monoclinic MgC2GeO6 in No. 15, absolute temperature 300 K by ML-DFT-r2SCAN -> lattice thermal conductivity κ_pure of isotopically pure material 3.5 W/(m K)
triclinic LiHg2InS4 in No. 2, absolute temperature 300 K by ML-DFT-r2SCAN -> lattice thermal conductivity κ_pure of isotopically pure material 0.80 W/(m K)
trigonal Ba3Sc2MoO9 in No. 164, absolute temperature 300 K by ML-DFT-r2SCAN -> lattice thermal conductivity κ_pure of isotopically pure material 4.9 W/(m K)
rhombohedral Cu3NbTe3S in No. 160, absolute temperature 300 K by ML-r2SCAN+rVV10 -> lattice thermal conductivity κ_pure of isotopically pure material 5.8 W/(m K)
La6AgIn3Te14 in P3 by ML-DFT-r2SCAN -> average lattice thermal conductivity κL at room temperature without isotope scattering (Boltzmann transport equation, r2SCAN) 0.53 W/(m K)
triclinic BaTiBe4V2Ge2O16 in No. 1, absolute temperature 300 K by ML-DFT-r2SCAN -> lattice thermal conductivity κ_pure of isotopically pure material 3.4 W/(m K)
monoclinic Ca3Ga2As2P2 in No. 15 by ML-r2SCAN+rVV10 -> average lattice thermal conductivity κL at room temperature without isotope scattering (Boltzmann transport equation, r2SCAN) 2.33 W/(m K)
monoclinic RbAu(OH)4 in No. 12 by ML-r2SCAN+rVV10 -> average lattice thermal conductivity κL at room temperature without isotope scattering (Boltzmann transport equation, r2SCAN) 2.66 W/(m K)